Surrogate-model predictions

hexagonal CdS (10-10) with a NbGe2 (10-11) overlayer by ML-r2SCAN+rVV10 (remark: this method failed a lab check: work of separation) → ideal work of separation (W_sep) 0.9 J m-2
NbAs (001) with a Mo3Al2C (100) overlayer by ML-r2SCAN+rVV10 → ideal work of separation (W_sep) 4.5 J m-2
Cu2MgSiS4 (010) with a tetragonal MoO2 (100) overlayer by ML-r2SCAN+rVV10 (remark: this method failed a lab check: work of separation) → ideal work of separation (W_sep) 0.3 J m-2
Na3As (0001) with a Cr2AlC (0001) overlayer by ML-r2SCAN+rVV10 (remark: this method failed a lab check: work of separation) → ideal work of separation (W_sep) 0.8 J m-2
AlP (110) with a BaMoO4 (001) overlayer by ML-r2SCAN+rVV10 → ideal work of separation (W_sep) 0.9 J m-2
MgTa2O6 (100) with an Ag (100) overlayer by ML-r2SCAN+rVV10 (remark: this method failed a lab check: work of separation) → ideal work of separation (W_sep) 0.6 J m-2
AuSn (0001) with a Ni3Ge (111) overlayer by ML-r2SCAN+rVV10 → ideal work of separation (W_sep) 2.5 J m-2
Fm-3m Pd(110) on F-43m AlP(100) by ML-r2SCAN+rVV10 (remark: this method failed a lab check: work of separation) → ideal work of separation (W_sep) 3.6 J m-2
Si3Ge (110) [diamond structure (100)] with a K (110) overlayer by ML-r2SCAN+rVV10 (remark: this method failed a lab check: work of separation) → ideal work of separation (W_sep) 1.5 J m-2
Ca (111)/W-terminated WC (0001) by ML-r2SCAN+rVV10 (remark: this method has passed no lab check, and failed one on pairs that react) → separation work 2.3 J m-2
Au (001)/OsB2 (210) by ML-r2SCAN+rVV10 (remark: this method has passed no lab check, and failed one on pairs that react) → separation work 2.5 J m-2
I-42d CuGaSe2(101) on P-3m1 SnSe2(0001) by ML-r2SCAN+rVV10 → ideal work of separation (W_sep) 0.3 J m-2
B6As (0001) with a B6P (0001) overlayer by ML-r2SCAN+rVV10 → ideal work of separation (W_sep) 5.8 J m-2
Fm-3m K2S(111) on P42/mnm GeO2(101) by ML-r2SCAN+rVV10 → ideal work of separation (W_sep) 0.5 J m-2
Fm-3m LaSe(100) on Pa-3 CoS2(100) by ML-r2SCAN+rVV10 → ideal work of separation (W_sep) 2 J m-2
Fm-3m HfC(100) on P-3m1 CaCd2As2(10-11) by ML-r2SCAN+rVV10 (remark: this method failed a lab check: work of separation) → ideal work of separation (W_sep) 0.8 J m-2